Estimates for ideal, clean interfaces

film of HoTl(100) on NiO(100) | ML-r2SCAN+rVV10 (remark: this method failed a lab check: work of separation) | work of separation 1.94 J/m²
P4/mmm TiAl(110) on P6/mmm LaZn5(10-10) | ML-r2SCAN+rVV10 | work of separation 2.8 J/m²
Cmcm YSi(111) on R-3m YOF(0001) | ML-r2SCAN+rVV10 (remark: this method failed a lab check: work of separation) | work of separation 0.69 J/m²
film of Ru(10-10) on InN(10-10) | ML-r2SCAN+rVV10 (remark: this method failed a lab check: work of separation) | work of separation 2.81 J/m²
film of Ar(110) on InP(110) | ML-r2SCAN+rVV10 | work of separation 0.14 J/m²
film of RuAl(110) on FeCo(110) | ML-r2SCAN+rVV10 | work of separation 4.24 J/m²
film of Zr(0001) on Nb3B4(001) | ML-r2SCAN+rVV10 | work of separation 4.29 J/m²
TiN(001) on Si-ended RuSi(111) (caesium chloride structure) | ML-r2SCAN+rVV10 (remark: this method has passed no lab check, and failed one on pairs that react) | work of separation 1.79 J/m²
P63/mmc Co(10-11) on P42/mnm CoGa3(001) | ML-r2SCAN+rVV10 | work of separation 3.33 J/m²
film of LaMg3(111) on GaGeTe(0001) | ML-r2SCAN+rVV10 (remark: this method failed a lab check: work of separation) | work of separation 0.9 J/m²
film of Bi4Se3(0001) on Sb2TeSe2(0001) | ML-r2SCAN+rVV10 (remark: this method failed a lab check: work of separation) | work of separation 0.35 J/m²
Pnma PtSi(101) on P42/mnm TaO2(110) | ML-r2SCAN+rVV10 | work of separation 1.42 J/m²
Im-3m Nb(100) on Pnma MoGe2(100) | ML-r2SCAN+rVV10 | work of separation 4.66 J/m²
ScB2(10−11) (aluminium diboride structure) covered by La(111) | ML-r2SCAN+rVV10 (remark: this method has passed no lab check, and failed one on pairs that react) | work of separation 2.37 J/m²
film of Ta2C(0001) on ZrAl3(001) | ML-r2SCAN+rVV10 | work of separation 4.3 J/m²
film of Fe(111) on KHoS2(0001) | ML-r2SCAN+rVV10 (remark: this method failed a lab check: work of separation) | work of separation 0.47 J/m²